Approximate values: calculated results with some random noise added.

Note that the approximate HSE06 partitioning energy (bulk Si<sub>0.75</sub>Ge<sub>0.25</sub> minus bulk Si) for substitutional Te on Ge or Si sites at the Si<sub>0.75</sub>Ge<sub>0.25</sub>/Si(001) interface (1.69×10¹⁴ per cm²) (remark: the alloy is an ordered stand-in) is 0.0 eV.
Modelling Bi in place of N at the interface of In0.25Ga0.75N on GaN(0001) (2.85×10¹⁴ per cm²) with approximate HSE06, one finds that the dopant energy in bulk In<sub>0.25</sub>Ga<sub>0.75</sub>N relative to bulk GaN is about -0.45 eV.
Here the partitioning energy (bulk Si<sub>0.5</sub>Ge<sub>0.5</sub> minus bulk Ge) for In in place of Ge or Si at the interface of Si0.5Ge0.5 on Ge(001) (1.55×10¹⁴ per cm²) (remark: the alloy is an ordered stand-in) is given by approximate r2SCAN as 0.12 eV.
The short answer is that the approximate HSE06 partitioning energy (bulk GaP minus bulk Si) for F (interstitial) at the boundary between the GaP layer and the underlying Si(001) (1.69×10¹⁴ per cm²) is about 0.55 eV.
